# ML estimates for real and hypothetical materials

* tetragonal BaNb$_7$O$_9$(001) on chalcopyrite CaGeN$_2$(001): ML-r²SCAN+rVV10 with HSE06 band edges (remark: this method failed a lab check) n-SBH 2.28 eV
* I4/mmm MoSi2(001) on P21/c SrBiO3(010): ML-r²SCAN+rVV10 with HSE06 band edges (remark: this method failed a lab check) n-SBH 0.03 eV
* hexagonal CrSb(0001) on cubic antiperovskite Ca$_3$PN(110): ML-r²SCAN+rVV10 with HSE06 band edges (remark: this method failed a lab check) n-SBH 1.02 eV
* bcc Ta(100) on tetragonal SnO$_2$(100): ML-r²SCAN+rVV10 with HSE06 band edges (remark: this method failed a lab check) n-SBH -0.56 eV
* I4/mmm Mn2Au(001) on P42/mnm GeO2(110): ML-r²SCAN+rVV10 with HSE06 band edges (remark: this method failed a lab check) n-SBH 0.34 eV
* Fm-3m NiSi2(110) on Fd-3m ZnAl2O4(100): ML-r²SCAN+rVV10 with HSE06 band edges (remark: this method failed a lab check) n-SBH 2.13 eV
* cubic Cu$_3$Au(100) on tetragonal Bi$_2$O$_2$Se(101): ML-r²SCAN+rVV10 with HSE06 band edges (remark: this method failed a lab check) n-SBH -0.51 eV
* hexagonal SrPd$_5$(10$\bar{1}$0) on tetragonal CdSnAs$_2$(110): ML-r²SCAN+rVV10 with HSE06 band edges (remark: this method failed a lab check) n-SBH -0.27 eV
* orthorhombic ZrSi(010) on trigonal SrGeTeO$_6$(11$\bar{2}$0): ML-r²SCAN+rVV10 with HSE06 band edges (remark: this method failed a lab check) n-SBH 0.93 eV
* Fm-3m Cu(111) on Cmc21 BaZnF4(010): ML-r²SCAN+rVV10 with HSE06 band edges (remark: this method failed a lab check) n-SBH 2.03 eV
* tetragonal MoSi$_2$(101) on β-ZrMo$_2$O$_8$(001): ML-r²SCAN+rVV10 with HSE06 band edges (remark: this method failed a lab check) n-SBH 0.41 eV
* cubic ZrN(100) on cubic SiGe(110): ML-r²SCAN+rVV10 with HSE06 band edges (remark: this method failed a lab check) n-SBH 1.15 eV